ML estimates for real and hypothetical materials

ML-r2SCAN+rVV10 run on monolayer MoSe2 on Zn(0001) finished: unrelaxed work of separation W_sep = 0.46 J m-2
ML-r2SCAN run on Sr2Ca5Hf7Mo3O30 in P4/n finished: bulk modulus B0 = 156 GPa
ML-r2SCAN+rVV10, without spin-orbit coupling, averaged at 300 K, over all directions run on Cd14SnTe16 in Cmcm finished: ⟨mh*⟩ = 0.72 mₑ
ML-r2SCAN run on fcc gold, dilute solid solution of yttrium finished: ΔH_sol (elemental solute reference) = -2.72 eV
ML-r2SCAN+U+rVV10 run on Na2CeVCl8 in P2/m finished: predicted bandgap = 0.57 eV
ML-r2SCAN and r2SCAN+rVV10 run on Ag3RuCl6 in P-1 finished: static εr = 8.1
ML-r2SCAN run on Al0.65Hf0.35OxNy glass (N/(N+O) = 0.47) (remark: a learned potential made the glass) finished: static dielectric constant ε0 = 14.4
ML-r2SCAN+U run on CuFeP2O7 in C2, T = 300 K finished: isotopically pure lattice thermal conductivity = 1.52 W m⁻¹ K⁻¹
ML-r2SCAN+rVV10 run on Cs2LiInSb2 in Ibam (remark: without LO-TO splitting) finished: highest Γ-point phonon frequency = 258 cm⁻¹
ML-r2SCAN run on (0001) Ra3Ir2 surface in P6_3/mmc finished: work function Φ = 2.12 eV
ML-r2SCAN run on GdVO4 in I41/amd finished: static εr = 11.7
an ML model of a dielectric-dependent hybrid with spin–orbit coupling run on β-(Al0.375Ga0.625)2O3/β-Al1.25In0.25Ga0.5O3 interface (substrate: β-Al0.75In0.5Ga0.75O3(−201)) (remark: this method failed a lab check) finished: Ec(second layer) - Ec(first layer) = 0.23 eV
ML-r2SCAN+U and HSE06 run on Li2TiO3 in C2/c finished: high-frequency relative permittivity = 4.11
ML-r2SCAN run on amorphous Ir55Al45 oxide (remark: a learned potential made the glass) finished: static dielectric constant ε0 = 11.5
ML-r2SCAN+rVV10 run on (001) K2BaSrO3 surface in I4/mmm finished: surface energy σ = 0.30 J m-2
ML-r2SCAN+rVV10 run on I-42m Cu2CdGeSe4(103) on R-3 CaSnF6(01-12) (remark: this method failed a lab check) finished: work of separation = 0.37 J m-2